Rough figures, taken from calculations and perturbed at random

Task: estimate the approximate HSE06 result for a complex of the Be_Ga substitutional defect and a single Mg atom replacing Ga at nearest-neighbour separation in wurtzite GaN (P63mc) (remark: the host may rearrange around Be_Ga–Mg_Ga(+1)).
Answer: ε(+1/-1) above the valence band maximum 0.27 eV

Task: estimate the approximate HSE06 result for In on the Si sublattice as a nearest neighbour of the Co_i defect in silicon (remark: at or just beyond a band edge in HSE06).
Answer: transition level for +1/0 relative to the VBM 0.17 eV

Q: What does approximate HSE06 give for a P atom occupying a Ge site next to P replacing a Ge atom in germanium?
A: The +2/+1 charge-state transition energy above the VBM is 0.71 eV.

Q: What does approximate HSE06 give for a single O vacancy and a single F atom replacing O on neighbouring sites in wurtzite BeO (P63mc)?
A: The ε(0/-1) referenced to the valence band edge is 7.24 eV.

Q: What does approximate HSE06 give for a V_N vacancy paired with interstitial hydrogen in orthorhombic Si2N2O (remark: v_N–H_i(0) can rearrange into a lower defect; v_N–H_i can rearrange into a lower defect)?
A: The 0/-2 level relative to the VBM is 5.21 eV.

Task: estimate the approximate HSE06 result for the first-neighbour pair formed by Sc at a site normally held by Zr and a single Ca atom replacing Zr in monoclinic ZrO2 (remark: the host may rearrange around Ca_Zr–Sc_Zr(-1)).
Answer: ε(-1/-3) referenced to the valence band edge 1.59 eV

Q: What does approximate HSE06 give for a complex of Te replacing a Sb atom and a vacant Ga site in zinc-blende GaSb?
A: The transition level above valence band (0/-1) is -0.02 eV.

Task: estimate the approximate HSE06 result for one Sr atom in place of a host Hf atom as a nearest neighbour of Mg substituting for Hf in m-HfO2 (remark: the host may rearrange around Mg_Hf–Sr_Hf(+1); a lower state of Mg_Hf–Sr_Hf(+1) may be missing; the host may rearrange around Mg_Hf–Sr_Hf(0)).
Answer: ε(+1/0) referenced to the valence band edge 0.9 eV

Task: estimate the approximate HSE06 result for the nearest-neighbour configuration of one Ge atom in place of a host Al atom and a single Li atom replacing Al in wurtzite AlN (P63mc).
Answer: 0/-1 level, VBM-referenced 1.62 eV

Task: estimate the approximate HSE06 result for the nearest-neighbour pair of B substituting for Si and Ti at a site normally held by Hf in hafnon, HfSiO4 (remark: the host may rearrange around B_Si–Ti_Hf(+1); the host may rearrange around B_Si–Ti_Hf(+2)).
Answer: transition level above valence band (+2/+1) 0.17 eV

Task: estimate the approximate HSE06 result for Sc occupying one Hf site paired with a single N atom replacing O at nearest-neighbour distance in HfZrO4 (Pc) (an ordered alloy).
Answer: +2/+1 charge-state transition energy above the VBM 2.01 eV

Q: What does approximate HSE06 give for F at an O site beside a C atom occupying an Al site in alpha-Al2O3 (R-3c) (remark: C_Al–F_O can rearrange into a lower defect)?
A: The transition level for +2/+1 relative to the VBM is 4.57 eV.

Q: What does approximate HSE06 give for interstitial Cu beside an Al atom occupying a Si site in α-quartz SiO2 (P3221) (remark: the host may rearrange around Al_Si–Cu_i(-2))?
A: The transition level for 0/-2 relative to the VBM is 6.06 eV.

Q: What does approximate HSE06 give for a Sn vacancy beside Ta replacing a Sn atom in rutile SnO2 (remark: Ta_Sn–v_Sn(+1) can rearrange into a lower defect; the host may rearrange around Ta_Sn–v_Sn(+1); the host may rearrange around Ta_Sn–v_Sn(0); Ta_Sn–v_Sn can rearrange into a lower defect)?
A: The transition level above valence band (+1/0) is 1.72 eV.

Task: estimate the approximate HSE06 result for the F_O substitutional defect adjacent to Mg occupying one Al site in rhombohedral LaAlO3.
Answer: ε(+1/0) above the valence band maximum -0.01 eV

Task: estimate the approximate HSE06 result for an extra, interstitial hydrogen atom in 2H-WSe2 (P63/mmc).
Answer: location of ε(+1/0) above the valence band edge 1.85 eV

Q: What does approximate HSE06 give for a single Ga atom replacing Mg in the first coordination shell of N on the O sublattice in MgO (Fm-3m) (remark: Ga_Mg–N_O(+4) may not be converged)?
A: The ε(+4/+2) above the valence band maximum is 0.72 eV.

Task: estimate the approximate HSE06 result for a Mg_In substitution beside a C_P substitution in zinc-blende InP.
Answer: ε(-1/-2) − E_V 0.49 eV

Task: estimate the approximate HSE06 result for substitutional Si on the In site paired with C on the O sublattice at nearest-neighbour distance in bixbyite In2O3 (Ia-3) (remark: C_O–Si_In(+4) has rearranged away from the named sites; C_O–Si_In(+3) has rearranged away from the named sites).
Answer: ε(+4/+3) above the valence band maximum 1.76 eV

Q: What does approximate HSE06 give for the 1NN complex of N occupying one As site with As at a site normally held by Ga in zinc-blende GaAs (remark: at or just beyond a band edge in HSE06)?
A: The +1/0 level relative to the VBM is -0.24 eV.

Q: What does approximate HSE06 give for Fe on the Ga sublattice and Al substituting for Ga on neighbouring sites in β-Ga2O3?
A: The ε(+1/0) above the valence band maximum is 0.96 eV.

Q: What does approximate HSE06 give for Be replacing a Si atom next to Be on the Si site in 4H-SiC (remark: Be_Si–Be_Si(-4) may not be converged; Be_Si–Be_Si can rearrange into a lower defect)?
A: The position of the -3/-4 level above the VBM is 2.84 eV.

Task: estimate the approximate HSE06 result for a nearest-neighbor pair of O replacing a S atom and a N_S substitution in 2H-MoS2 (remark: N_S–O_S(0) has its parts in two layers).
Answer: transition level above valence band (0/-1) 0.65 eV

Task: estimate the approximate HSE06 result for the As-on-B substitution paired with a single Si atom replacing B at nearest-neighbour distance in zinc-blende BAs.
Answer: E(+3/+2) − E_VBM 0.21 eV